Surrogate-model predictions

ML-predicted HSE06 predicts that the potassium-silicon pair (K_i–Si_Zn) in cubic zinc(II) selenide (remark: shallow levels aren't counted) has a trap level Et − Ev (3+/+) of 1.52 eV. surrogate HSE06 gives C on Al's site next to interstitial N in alpha-Al2O3 (R-3c) (remark: shallow levels aren't counted) a trap level Et − Ev (0/2-) of 5.2 eV. estimated HSE06 predicts that the palladium-phosphorus pair (Pd_Si–P_Si) in diamond cubic elemental silicon (Fd-3m) has a pair binding energy (positive = bound) for neutral defects of 1.14 eV. ML-HSE06 gives the hydrogen-carbon pair (H_i–C_i) in magnesia (Fm-3m) a pair binding energy (positive = bound) for C_i[0] + H_i[-] → (C_i-H_i)[-] of 2.6 eV. estimated HSE06 predicts that Ge on Ga's site next to interstitial F in zinc-blende GaSb (F-43m) has a pair binding energy (positive = bound) for Ge_Ga[+] + F_i[-] → (Ge_Ga-F_i)[0] of 0.31 eV. ML-estimated r2SCAN predicts that diffusion of silicon-site hydrogen via silicon vacancies in carborundum (P63mc) (4H, neutral charge state) has a migration barrier of 4.41 eV. ML-HSE06 gives the vacancy-potassium pair (V_O–K_Hf) in monoclinic hafnium dioxide (P21/c) a pair binding energy (positive = bound) for Fermi energy at mid-gap of 3.14 eV. surrogate HSE06 predicts that the strontium-beryllium pair (Sr_B–Be_B) in h-boron nitride (remark: shallow levels aren't counted) has a trap level Et − Ev (+/0) of 0.72 eV. estimated HSE06 gives the sulfur-aluminum pair (S_O–Al_La) in hexagonal lanthanum(III) oxide a pair binding energy (positive = bound) for neutral defects of 1.01 eV. ML-estimated HSE06 predicts that interstitial Cu next to interstitial Na in rhombohedral LaAlO3 (R-3c) (remark: shallow levels aren't counted) has a trap level Et − Ev (4+/3+) of 0.43 eV. ML-predicted HSE06 predicts that the titanium-manganese pair (Ti_Al–Mn_Al) in wurtzite aluminium nitride (P63mc) has a pair binding energy (positive = bound) for Mn_Al[-] + Ti_Al[0] → (Mn_Al-Ti_Al)[-] of 0.3 eV. estimated HSE06 gives the vacancy-potassium pair (V_Zr–K_Zr) in m-zirconium oxide a pair binding energy (positive = bound) for K_Zr[3-] + V_Zr[2-] → (K_Zr-V_Zr)[5-] of 0.9 eV. surrogate HSE06 gives the zinc–vacancy pair (V_Ge–Zn_Ge) in diamond-cubic germanium (Fd-3m) (remark: shallow levels aren't counted) a trap level Et − Ev (0/-) of 0.06 eV. ML-HSE06 predicts that the oxygen-lithium pair (O_i–Li_i) in beta-gallia (remark: shallow levels aren't counted) has a trap level Et − Ev (+/-) of 2.61 eV. ML-estimated HSE06 gives W on Zr's site next to Zn on Zr's site in HfZrO4 (Pc) (an ordered alloy) (remark: shallow levels aren't counted) a trap level Et − Ev (2-/3-) of 5.03 eV. ML-estimated HSE06 predicts that the arsenic-aluminum pair (As_S–Al_W) in 2H-tungsten disulphide has a pair binding energy (positive = bound) for Al_W[-] + As_S[-] → (Al_W-As_S)[2-] of -0.22 eV.